Machine-learning estimates.

When SrMgSi2O6 [C2/c, No. 15] is calculated with ML-r2SCAN, the lattice vibrational free energy at 100 K is 85.9 meV/atom.

We ran ML-r2SCAN on In6GeW9O38 [C2/c, No. 15] and found that its lattice vibrational free energy at 100 K is 70.6 meV/atom.

We ran ML-r2SCAN on Mg5TeSeN2 [P1, No. 1] and found that its lattice vibrational free energy at 100 K is 50.5 meV/atom.

When BaCrHfO6 [P1, No. 1] is calculated with ML-r²SCAN+U, the lattice vibrational free energy at 100 K is 62.9 meV/atom.